Surrogate-model predictions

| compound | theory | remark | work of separation [J/m²] |
|---|---|---|---|
| hexagonal La (0001) on top of cubic BAs (111)B | surrogate r2SCAN+rVV10 | this method failed a lab check: work of separation | 2.48 |
| orthorhombic MgSiN2 (010) on top of cubic Rb2SnCl6 (100) | surrogate r2SCAN+rVV10 | - | 0.37 |
| monoclinic ZrS3 (001) on top of cubic LiCl (100) | surrogate r2SCAN+rVV10 | - | 0.24 |
| rhombohedral Ni3Se2 (01-12) on top of tetragonal Mo3B2 (201) | surrogate r2SCAN+rVV10 | - | 3.26 |
| Ti(0001) on RuB2(210) (ruthenium diboride structure) | surrogate r2SCAN+rVV10 | this method has passed no lab check, and failed one on pairs that react | 5.15 |
| tetragonal AgAlSe2 (101) on top of tetragonal CuGaTe2 (110) | surrogate r2SCAN+rVV10 | - | 0.31 |
| tetragonal Nb21S8 (110) on top of hexagonal close-packed Os (0001) | surrogate r2SCAN+rVV10 | - | 5.07 |
| tetragonal Mo3B2 (201) on top of cubic GeTe (100) | surrogate r2SCAN+rVV10 | this method failed a lab check: work of separation | 2.18 |
| Pnma BeAl2O4(100) on P212121 BeO2H2(011) | surrogate r2SCAN+rVV10 | - | 1.49 |
| ζ-Fe2N-type W2C (101) on top of t-ZrO2 (101) | surrogate r2SCAN+rVV10 | this method failed a lab check: work of separation | 2.16 |
| P6/mmm YbSi2(11-20) on Immm Nb3B4(001) | surrogate r2SCAN+rVV10 | - | 3.2 |
| hexagonal Pt2B (0001) on top of hexagonal La (0001) | surrogate r2SCAN+rVV10 | - | 3.61 |
| CaF2-type NiSi2 (110) on top of tetragonal ScVO4 (101) | surrogate r2SCAN+rVV10 | this method failed a lab check: work of separation | 0.64 |
| hexagonal Hf5Ge3 (10-10) on top of cubic Ge (100) | surrogate r2SCAN+rVV10 | this method failed a lab check: work of separation | 2.57 |
| NaCl-type GdSb (100) on top of cubic Cs2GeF6 (111) | surrogate r2SCAN+rVV10 | this method failed a lab check: work of separation | 0.56 |
| hexagonal Ti2AlC (0001) on top of body-centered cubic V (100) | surrogate r2SCAN+rVV10 | - | 3.92 |